Machine-learning estimates

crystal  symmetry  functional  mean electron effective mass [electron masses]
InBF<sub>6</sub>  F222, no. 22  ML-r2SCAN+rVV10  0.7
CsRb<sub>2</sub>KAu<sub>4</sub>  R-3m, no. 166  ML-r²SCAN  0.26
Er<sub>2</sub>TiAl<sub>3</sub>Bi<sub>9</sub>S<sub>5</sub>O<sub>18</sub>  R3m, no. 160  ML-r2SCAN+rVV10  0.4
C<sub>28</sub>H<sub>28</sub>N<sub>4</sub>O<sub>2</sub>Se<sub>2</sub>  P-1, no. 2  ML-r2SCAN+rVV10  5
BaTi<sub>2</sub>O<sub>4</sub>  Pmmn, no. 59  ML-r2SCAN+U  1.9
C<sub>18</sub>H<sub>34</sub>B<sub>2</sub>FeN<sub>2</sub>  P-1, no. 2  ML-r2SCAN+rVV10  11
Tl<sub>3</sub>SbCl<sub>6</sub>  P-43m, no. 215  ML-r2SCAN+rVV10  0.6
SrEu<sub>4</sub>Th<sub>2</sub>GaGeH<sub>17</sub>  Fdd2, no. 43  ML-r²SCAN  1.3
Cs<sub>2</sub>ZnSnSe<sub>4</sub>  I-42m, no. 121  ML-r2SCAN+rVV10  0.5
Sc₂MnTlO₈  P2₁/c, No. 14  ML-r2SCAN+U  2.4
Cs<sub>2</sub>SrSnBr<sub>6</sub>  P2<sub>1</sub>/c, no. 14  ML-r2SCAN+rVV10  0.8
Hf<sub>2</sub>H<sub>20</sub>CdN<sub>6</sub>O<sub>12</sub>S<sub>2</sub>  P-1, no. 2  ML-r2SCAN+rVV10  1.1
calcium orthostannate  P4<sub>2</sub>/n, no. 86  ML-r²SCAN  0.4
CH6N2O3  Pbcn  ML-r2SCAN+rVV10  2.0
BaNbO<sub>3</sub>F  C2/m, no. 12  ML-r²SCAN  1.9
Cs10K7Pu3ReF33  P212121  ML-r²SCAN  45